Approximate values: calculated results with some random noise added.

For reference, the approximate DFT-HSE06 3D migration energy barrier Em for phosphorus interstitial migration in wurtzite beryllium oxide (P6₃mc, -1 charge state) is about 1.0 eV.
For Se migration by the vacancy mechanism in SiC (P63mc, 4H, on Si's site, paired with a vacancy of Si, charge +1, unpaired electrons: 1), we find the approximate DFT-r2SCAN max. ETS over solute jumps to be 6.1 eV.
The p-SBH for YPt3 on c-BN(001) (remark: this method failed its lab check), according to approximate r2SCAN with HSE06 band edges, is about 1.96 eV.
Density functional theory with approximate DFT-r2SCAN puts the max. ETS over solute jumps for the magnesium–vacancy pair moving on the gallium sublattice in zinc-blende gallium antimonide (F4̄3m, -4 charge state) (remark: The guest and the vacancy have formal charges of one sign, so they may repel, and be kept together only by the definition; In r2SCAN a form with the empty site further from the guest, or the host further rearranged, lies up to 0.1 eV below the lowest compact form; The r2SCAN search in 128 sites also met a path whose top is at only about 1.6 eV) at about 0.65 eV.
The approximate DFT-HSE06 functional places the E_bind for neutral pair from neutral constituents (energy cost of separating the pair) for Ga on Si's site next to P on Si's site in 4H-SiC (P63mc) at 3.79 eV.
The E_bind for Sr_Hf (q = +1) + Ti_Hf (q = 0) ⇌ (Sr_Hf-Ti_Hf) (q = +1) (energy cost of separating the pair) that approximate DFT-HSE06 assigns to the complex formed by a strontium atom occupying a hafnium lattice site and a titanium atom occupying a hafnium lattice site in m-hafnium oxide (remark: the host may rearrange around Sr_Hf–Ti_Hf(+1); a lower state of Sr_Hf–Ti_Hf(+1) may be missing; the host may rearrange around Sr_Hf(+1)) is 0.81 eV.
With approximate DFT-r2SCAN, the migration barrier in the (1 0 0) plane for Fe migration by the interstitial mechanism in HfO2 (P21/c, monoclinic, charge 0, unpaired electrons: 2) is 2.18 eV.
If you need the 3D migration energy barrier Em for hydrogen interstitial migration in bixbyite yttrium oxide (Ia3̄, -1 charge state) (remark: The lowest form's or the saddle's largest moves, in the smaller cell and then in HSE06, add up to over 0.8 Å, so HSE06's value is less sure), approximate DFT-r2SCAN gives about 1.8 eV.
The approximate r2SCAN+rVV10 functional places the separation work for a Fe (110)/AlF₃ (101̄0) stack (remark: this method failed a lab check: a work of adhesion's change between two substrates) at about 1.02 J m⁻².
For the activation energy for diffusion for the zirconium–vacancy pair moving on the gold sublattice in fcc gold (Fm3̄m), the approximate DFT-r2SCAN value is 1.32 eV.
If you need the E(Ga site, bulk In₀.₂₅Ga₀.₇₅As) − E(main interface site) for Al incorporated on Ga or In sites at the In₀.₂₅Ga₀.₇₅As/GaAs(001) heterojunction interface (1.56×10¹⁴ atoms/cm²), approximate DFT-r2SCAN gives about 0.0 eV.
For Sn on Si's site next to a vacancy of Si in diamond cubic Si (Fd-3m), we find the approximate DFT-HSE06 E_bind for neutral pair from neutral constituents (energy cost of separating the pair) to be 1.52 eV.
The approximate r2SCAN+rVV10 with HSE06 band edges prediction for the n-SBH of a Pb (111)/GaN (112̄0) stack is 0.77 eV.
This section concerns the complex formed by arsenic at a substitutional site and beryllium at a substitutional site in diamond (carbon), whose E_bind for As_C (q = +1) + Be_C (q = 0) ⇌ (As_C-Be_C) (q = +1) (energy cost of separating the pair) in approximate DFT-HSE06 is 2.89 eV.
